formula, space group, case, functional, remark, result
stannite Ag2CdSnSe4, -, "substitutional chromium impurity at the tin site, in the growth that favours it most", ML-r2SCAN with HSE06 band edges, further charges may be stable, formation energy with Fermi level in mid gap 1.4 eV
W3Te2Se4, P-6m2, "substitutional fluorine impurity at the tellurium site, in the growth that favours it most", ML-r2SCAN+rVV10 with HSE06 band edges, further charges may be stable, formation energy with Fermi level in mid gap 1.1 eV
ScNbO4, Pnc2, "Ti on Nb's site, in the growth that favours it most", ML-r2SCAN with HSE06 band edges, further charges may be stable, formation energy with Fermi level in mid gap -0.2 eV
SnSeS, P21/c, "Se on S's site, in the growth that favours it most", ML-r2SCAN+rVV10 with HSE06 band edges, further charges may be stable, formation energy with Fermi level in mid gap -0.1 eV
BaLaAgTe2Se, Cmcm, "vacant tellurium site, in the growth that favours it most", ML-r2SCAN+rVV10 with HSE06 band edges, further charges may be stable, formation energy with Fermi level in mid gap 2.7 eV
ordered Sr0.5Ca1.5NBr, Pm, "bromine-on-strontium antisite, in the growth that favours it most", ML-r2SCAN with HSE06 band edges, further charges may be stable, formation energy with Fermi level in mid gap 3.2 eV
half-Heusler DyNiBi, -, "substitutional lead impurity at the bismuth site, in the growth that favours it most", ML-r2SCAN with HSE06 band edges, further charges may be stable, formation energy with Fermi level in mid gap -0.2 eV
BiCuOS, P4/nmm, substitutional nickel impurity at the copper site, "an ML model of the study of a defect (r2SCAN, against HSE06's band edges)", further charges may be stable, "defect's formation energy in mid-gap, under the growth that favours it 0.5 eV"